Surrogate-model predictions

Q: What does ML-r²SCAN+rVV10 give for P6222 NbGe2(0001) on I-4 Ni3P(101)?
A: The work of separation is 3.1 J/m².

Task: estimate the ML-r²SCAN+rVV10 result for a film of fcc Al(100) on cubic CdTe(100) (remark: this method failed a lab check: work of separation).
Answer: work of separation 0.9 J/m²

Task: estimate the ML-r²SCAN+rVV10 result for a film of hexagonal HfB2(10-11) on cubic ZrRu(100).
Answer: work of separation 4.59 J/m²

Q: What does ML-r²SCAN+rVV10 give for a film of orthorhombic Zr3AlN(001) on tetragonal SrGa4(101)?
A: The work of separation is 2.56 J/m².

Task: estimate the ML-r²SCAN+rVV10 result for a film of trigonal Ti2O(0001) on cubic V3Sb(111).
Answer: work of separation 4.27 J/m²

Task: estimate the ML-r²SCAN+rVV10 result for a film of orthorhombic NbB(010) on rhombohedral RbDyO2(0001) (remark: this method failed a lab check: work of separation).
Answer: work of separation 0.39 J/m²

Q: What does ML-r²SCAN+rVV10 give for a film of tetragonal WSi2(001) on tetragonal SrNb4O6(001)?
A: The work of separation is 1.32 J/m².

Task: estimate the ML-r²SCAN+rVV10 result for a film of hexagonal Ti(0001) on cubic CsPbCl3(110) (remark: this method failed a lab check: work of separation).
Answer: work of separation 1.76 J/m²